Provenance: each value below was estimated by a machine-learned model emulating the named method, and none was calculated or measured. Some random noise has been added.

Evaluating the separation energy per unit area (after relaxation, impurity kept on the side that minimizes the energy) for the NiAl(110)/rock salt-type HfN(001) stack with Ti at 1/4 monolayer coverage between the layers (remark: not checked against measurements) with ML-predicted r2SCAN gives 2.3 J/m².
The ML-predicted r2SCAN number for the interfacial segregation energy of the BaGe6/Si(110) heterointerface hosting P on a host lattice site (remark: an idealized interface) is -0.52 eV.
For amorphous AlO1.29N0.14 on Si(001) with the Co interstitial at the interface (remark: an idealized interface; a learned potential made the glass), we find the ML-predicted r2SCAN energy of segregation (dopant at the optimal interface site minus dopant in the semiconductor) to be 0.1 eV.
The ML-predicted r2SCAN+rVV10 functional places the film-substrate work of separation (including relaxation, with the impurity remaining on the surface where it is more stable) for In(101)/rock salt-type VN(001) with B at 1/4 monolayer coverage between film and substrate (remark: this method has passed no lab check, and failed one on pairs that react) at 1.4 J/m².
Note that the ML-predicted HSE06 pairing energy (isolated neutral defects minus neutral pair, positive if bound) for a complex of the P-on-As substitution and an interstitial Na atom at nearest-neighbour separation in zinc-blende BAs is 1.15 eV.
